Approximate values: calculated results with some random noise added.

Checked the approximate r²SCAN+rVV10 with HSE06 band edges hole barrier from the lower sheet into the upper for a bilayer with CdBr$_2$ on top of YOI (remark: this method failed a lab check: barrier for holes) and got about 1.04 eV.
With exchange and correlation described by approximate r²SCAN (VASP, relaxed), the shift of the electron barrier for the As-for-Si substitution at plane 2, site 1 (4-fold coordinated by Si) in a-Ti$_{0.33}$Si$_{0.67}$-on-Si contact sample 2 is -0.39 eV.
Applied to Al on Mg's site next to N on O's site in MgO (Fm-3m) (remark: Al_Mg–N_O(+4) may not be converged), approximate DFT-r2SCAN gives the transition level above valence band (+4/+2) as -1.33 eV.
The approximate PBE0 data give the transition level above valence band (-1/-2) for a Li interstitial defect neighboring La at the Hf position in monoclinic HfO$_2$ (remark: some electrons of La_Hf–Li_i(-1) may be the host's own; some electrons of La_Hf–Li_i(-2) may be the host's own) as about 5.86 eV.
With the approximate r²SCAN+rVV10 with HSE06 band edges functional, the hole barrier from the lower sheet into the upper for a bilayer with Mo$_{0.5}$W$_{0.5}$Te$_2$ on top of PtTeS (remark: unreliable, as it has next to no gap; this method failed a lab check: barrier for holes) works out to -1.4 eV.
The entry for Se-vacancy-assisted migration of Se-site Cl in bulk 2H-Se$_2$W (singly positive) records the approximate DFT-HSE06 migration barrier (within the (0 0 1) plane) as about 2.8 eV.
The hole barrier from the first layer into the second for β-Al0.25In0.5Ga1.25O3/β-In0.25Ga1.75O3 on β-Al0.25In0.5Ga1.25O3(010) (remark: this method failed a lab check: barrier for holes), according to approximate dielectric-dependent hybrid + SOC, is 0.02 eV.
Note on Zn at the In position neighboring N at the O position in bixbyite In$_2$O$_3$ (Ia$\bar{3}$, #206): binding energy (positive if they attract) (between neutral defects) with approximate DFT-HSE06 is 1.54 eV.
Note that the approximate DFT-HSE06 binding energy (positive if they attract) (Sc_Hf(-1) + v_O(-1) → Sc_Hf–v_O(-2)) for an O vacancy neighboring Sc at the Hf position in HfO$_4$Zr (Pc, #7, alloy with ordered site occupancy) is -0.4 eV.
Based on approximate DFT-HSE06, the transition level below conduction band (0/-1) for Al at the Zr position in monoclinic O$_2$Zr is estimated at 4.1 eV.
Based on approximate DFT-HSE06, the binding energy (positive if they attract) (between neutral defects) for Y at the Al position neighboring C at the O position in alpha-Al$_2$O$_3$ (R$\bar{3}$c, #167) is estimated at 0.17 eV.
This section concerns a Cu interstitial defect neighboring B at the Si position in α-quartz O$_2$Si (P3$_2$21, #154) (remark: the host may rearrange around B_Si–Cu_i(-2); the host may rearrange around Cu_i(-1)), whose binding energy (positive if they attract) (B_Si(-1) + Cu_i(-1) → B_Si–Cu_i(-2)) in approximate PBE0 is about 0.00 eV.
We report the approximate DFT-HSE06 binding energy (positive if they attract) (between neutral defects) for O at the P position neighboring Be at the In position in cubic InP (F$\bar{4}$3m, #216) as 2.05 eV.
The approximate HSE06 + SOC value of the hole barrier from the first layer into the second for Si0.125Ge0.875/Si on Si0.5Ge0.5(001) is 0.81 eV.
